Approximate values from a learned model for possibly hypothetical materials (not first-principles results).

ML-r²SCAN+U gives Cr2O6SiW in P1 a vibrational Helmholtz energy A_vib at 50 K of 76.0 meV per atom.

ML-r²SCAN+rVV10 predicts that magnesium hexafluorozirconate in Fm-3m has a vibrational Helmholtz energy A_vib at 50 K of 52.5 meV per atom.